Estimated by a model fitted to DFT

ML-estimated HSE06 predicts that Cu on the Ga sublattice directly beside interstitial C in wurtzite GaN has a binding energy associated with Cu_Ga(-2) + C_i(0) → Cu_Ga–C_i(-2) of 0.91 eV.
estimated HSE06 gives P on Hf's site next to Zr on Hf's site in polar orthorhombic HfO2 a binding energy of the neutral pair of 0.06 eV.
ML-predicted HSE06 gives the K-on-Ga substitution next to the O_i defect in beta-Ga2O3 (C2/m) a reaction energy gain for K_Ga(-2) + O_i(-2) → K_Ga–O_i(-4) of -0.39 eV.
ML-HSE06 gives Al on Si's site next to interstitial F in 4H-SiC an energy released by the reaction Al_Si(-1) + F_i(-1) → Al_Si–F_i(-2) of -0.27 eV.
ML-estimated HSE06 gives Pt on the Ge sublattice directly beside Te on the Ge sublattice in diamond-cubic Ge (Fd-3m) a binding energy of the complex formed via Pt_Ge(-1) + Te_Ge(+2) → Pt_Ge–Te_Ge(+1) of 0.99 eV.
ML-estimated HSE06 gives Mn at an interstitial site as a nearest neighbour of the O vacancy in wurtzite ZnO a stabilization energy of the pair in v_O(+2) + Mn_i(+1) → v_O–Mn_i(+3) of -0.07 eV.
ML-predicted HSE06 gives the first-neighbour pair formed by the N interstitial and Au substituting for Si in silicon a binding energy evaluated at mid-gap of 1.46 eV.
ML-HSE06 gives Al occupying one C site paired with interstitial Fe at nearest-neighbour distance in diamond (C) a E_B (neutral) of 4.58 eV.
ML-estimated HSE06 gives substitutional boron on the aluminum sublattice paired with iron substituting for aluminum in wurtzite AlN (P63mc) a Fermi-level-dependent binding energy at the conduction band's bottom of 0.24 eV.
surrogate HSE06 gives interstitial Cr next to interstitial vanadium (V, which isn't a vacancy) in theta-Al2O3 (C2/m) a binding energy (isolated defects minus complex) for neutral pair from neutral constituents of 1.1 eV.